Calculated results with some random noise added

We ran approximate hybrid DFT (HSE06) on a magnesium substitutional on gallium (MgGa) in β-gallium sesquioxide and found that its E_CBM - E(+1/0) is 3.58 eV.
When Sc on Hf's site next to Sc on Hf's site in monoclinic HfO2 (P21/c) is calculated with approximate hybrid DFT (HSE06), the E(0/-2) - E_VBM is 1 eV.
When a manganese–zinc defect pair (MnGa–ZnGa) in wurtzite gallium mononitride is calculated with approximate hybrid DFT (HSE06), the binding energy Eb for Fermi level in the middle of the gap (positive means attraction) is 0.04 eV.
We ran approximate hybrid DFT (HSE06) on S on C's site next to interstitial F in 4H-SiC (P63mc) and found that its E(+1/0) - E_VBM is 3.13 eV.
We ran approximate hybrid DFT (HSE06) on a gallium–tantalum defect pair (GaZr–TaZr) in m-zirconium(IV) oxide and found that its binding energy Eb for Ga_Zr^{0} + Ta_Zr^{+1} ⇌ (Ga_Zr-Ta_Zr)^{+1} (positive means attraction) is 0.1 eV.
We ran approximate hybrid DFT (HSE06) on a hafnium–hydrogen defect pair (Hf_Al–H_i) in alpha-aluminum(III) oxide (R-3c) (remark: some electrons of Hf_Al(-2) may be the host's own) and found that its binding energy Eb for Fermi level at the conduction band minimum (positive means attraction) is 0.4 eV.
When interstitial C next to interstitial F in diamond cubic Si (Fd-3m) is calculated with approximate hybrid DFT (HSE06), the binding energy Eb for Fermi level in the middle of the gap (positive means attraction) is 1.74 eV.
When a fluorine–scandium defect pair (FO–ScHf) in monoclinic HfZrO4 (hafnium zirconate) (Pc) (an ordered alloy) is calculated with approximate hybrid DFT (HSE06), the E(-1/-2) - E_VBM is 5.51 eV.